{"compound": "BiBr₃O₆(112̄0) surface", "space_group": "R3m", "method": "ML-r²SCAN", "ionization energy [eV]": 6.70}
{"compound": "magnesium tantalum oxide Mg₃Ta₂O₈", "space_group": "I4₁/a", "system": "(121) surface plane", "method": "ML-r2SCAN+U", "ionization energy [eV]": 7.09}
{"compound": "RbCoCrF6", "space_group": "C2/m", "system": "(211) surface", "method": "ML-r2SCAN+U", "ionization energy [eV]": 5.70}
{"compound": "PdGeSe", "space_group": "Pca21", "system": "(110) surface", "method": "ML-r2SCAN+rVV10", "ionization energy [eV]": 5.26}
{"compound": "Pr₂Si₂S₇(1̄43) surface", "space_group": "P1̄", "method": "ML-r²SCAN", "remark": "4f levels left out", "ionization energy [eV]": 6.24}
{"compound": "neodymium titanium oxide Nd₃Ti₄O₁₂", "space_group": "Pnma", "system": "(101) surface plane", "method": "ML-r2SCAN+U", "remark": "4f levels left out", "ionization energy [eV]": 3.48}
{"compound": "Sn₆Ni₉Mn₂Sr₄Na₆O₃₀(12̄0) surface", "space_group": "P1̄", "method": "ML-r²SCAN", "ionization energy [eV]": 3.50}
{"compound": "ZnSr₃N₂O₉(0001) surface", "space_group": "P3̄m1", "method": "ML-r²SCAN", "ionization energy [eV]": 4.70}